Crystal  Symmetry  Case  Functional  Remark  Result
K2CrF7  C2/c  -  ML-r²SCAN+U  -  mean electron mass 19.4 electron masses
SrCaNp2O8  P2/c  at 300 K  ML-r²SCAN  -  isotopically pure lattice thermal conductivity 3.5 W/(m K)
β-Al0.25In0.5Ga1.25O3/β-(AlxGa1−x)2O3 (x = 0.625), pseudomorphic on β-In0.25Ga1.75O3(010)  -  -  an ML model of a dielectric-dependent hybrid + spin-orbit coupling  this method failed a lab check  hole barrier from the first layer into the second 0.17 eV
LaAlO3/SrxPb1−xTiO3 (x = 0.5), pseudomorphic on LaAlO3(001)  -  -  an ML model of a dielectric-dependent hybrid + spin-orbit coupling  this method failed a lab check  hole barrier from the first layer into the second -1.38 eV
LiRaTm3N4  P42/m  -  ML-r²SCAN  -  electronic permittivity by r2SCAN 6.52
KDyP2O7·2H2O  P21/c  (100) facet  ML-r²SCAN  4f levels left out  ionization potential 6.93 eV
Ru(0001)/anatase-type TiO2(001) stack  -  -  ML-r²SCAN+rVV10  this method failed a lab check  work of separation 1.66 J/m²
Na7GdAl3FeO11  P4/m  substitutional N on the O site  ML-HSE  further charges may be stable  transition level above valence band (0/-1) 2.15 eV
AgZnInSe3  Cm  -  ML-r²SCAN and r²SCAN+rVV10  -  static permittivity 10.7
ReTe2Br9Cl3  P1  -  ML-r²SCAN+rVV10  -  energy of formation -0.49 eV per atom
Ba2Sr8CaI2  R-3m  (11-20) facet  ML-r²SCAN  -  surface energy 0.35 J/m²
Fe2IrRu  F-43m  (210) surface  ML-r²SCAN+rVV10  -  work function 4.58 eV
hexagonal MoTe2(0001) grown on SrTa2O6(100)  -  -  ML-r²SCAN+rVV10 with HSE06 band edges  -  valence offset (film less substrate) 3.06 eV
HfIr3/4H-SiC(0001) interface  -  -  ML-r²SCAN  -  interface energy 1.32 J/m²
Sr2FeGa3  P2/c  -  ML-r²SCAN  -  plasma frequency 1.82 eV
melt-quenched amorphous 56Y2O3-44Ta2O5 (mol%)  -  -  ML-r²SCAN  a learned potential made the glass  formation energy -3.30 eV/atom